Surrogate-model predictions:

[ML-r2SCAN+rVV10] Gd₂HfP₇F₂₄ [#160], (11-20) surface plane: IP = 5.22 eV
[ML-r2SCAN+U+rVV10] V₃Sn₂PdF₂₀ [#2]: formation energy per atom = -2.73 eV per atom
[ML-r2SCAN+U] K₂MgCoF₆ [#123]: mh = 26.2 m_e
[ML-DFT-r2SCAN] Li8Mg9Zn12Ag7Te2 [C2/m]: unscreened plasma frequency = 4.97 eV
[ML-r2SCAN+rVV10] amorphous Ta54H46 at 1.476 g/cm³ (remark: a learned potential made the glass): formation energy E_f = -0.08 eV per atom
[an ML model of a learned potential] a-(SiO₂)₀.₅₅₈(SrO)₀.₃₁₆(Al₂O₃)₀.₀₅₃(TiO₂)₀.₀₇₄: density = 3.11 g/cc
[ML-DFT-r2SCAN] amorphous Ag63Ga37 oxide (remark: a learned potential made the glass): zero-frequency dielectric constant = 14.9
[ML-DFT-r2SCAN] C impurity in Al at T = 800 K: ΔG_seg (bulk → GB) = -0.45 eV